Estimated by a model fitted to DFT

According to estimated r2SCAN+rVV10, Bi$_{2}$GeO$_{5}$ (100) with a Ta$_{2}$Se (001) overlayer (remark: this method failed a lab check: work of separation) has a separation work of 0.33 J/m2.
At the estimated r2SCAN+rVV10 level, Fm-3m NdSb(100) on P63/mmc Pm(0001) shows a separation work of 1.64 J/m2.
At the estimated r2SCAN+rVV10 level, LaCu$_{2}$ (0001) with a NdCd (100) overlayer shows a separation work of 2.61 J/m2.
According to estimated r2SCAN+rVV10, hexagonal YSi$_{2}$ (11$\bar{2}$0) with a TaSe$_{3}$ (10$\bar{1}$) overlayer has a separation work of 0.55 J/m2.
At the estimated r2SCAN+rVV10 level, Bi (0001) with an Ag (111) overlayer shows a separation work of 0.97 J/m2.
At the estimated r2SCAN+rVV10 level, TaN (11$\bar{2}$0) (P$\bar{6}$2m) with a RuO$_{2}$ (100) overlayer shows a separation work of 2.06 J/m2.
According to estimated r2SCAN+rVV10, Lu$_{2}$Ti$_{2}$O$_{7}$ (100) with a TmAu (100) overlayer (remark: this method failed a lab check: work of separation) has a separation work of 2.08 J/m2.
At the estimated r2SCAN+rVV10 level, 6H SiC (0001)B with a RbSmO$_{2}$ (0001) overlayer shows a separation work of 0.83 J/m2.
At the estimated r2SCAN+rVV10 level, KAlF$_{4}$ (102) with a Ni$_{2}$Ge (001) overlayer (remark: this method failed a lab check: work of separation) shows a separation work of 0.38 J/m2.
According to estimated r2SCAN+rVV10, BaS (100) with a ThGe (100) overlayer (remark: this method failed a lab check: work of separation) has a separation work of 0.54 J/m2.
At the estimated r2SCAN+rVV10 level, NbBO$_{4}$ (110) with an α-W (110) overlayer (remark: this method failed a lab check: work of separation) shows a separation work of 2.53 J/m2.
At the estimated r2SCAN+rVV10 level, Ta$_{2}$N (0001) with a ThIr$_{5}$ (11$\bar{2}$1) overlayer shows a separation work of 6.02 J/m2.
At the estimated r2SCAN+rVV10 level, Ta (110) with an YbSi$_{2}$ (11$\bar{2}$1) overlayer shows a separation work of 3.7 J/m2.
At the estimated r2SCAN+rVV10 level, Tc (0001) with an ErMg (110) overlayer shows a separation work of 3.43 J/m2.
According to estimated r2SCAN+rVV10, the Ti-terminated Ti$_{3}$AlC$_{2}$ (0001) (312 MAX structure)–NiAl (110) interface (remark: this method has passed no lab check, and failed one on pairs that react) has an ideal work of separation (W$_{sep}$) of 4.08 J/m2.
According to estimated r2SCAN+rVV10, Pnma Co2Si(101) on Pnma IrGe(001) has a separation work of 3.8 J/m2.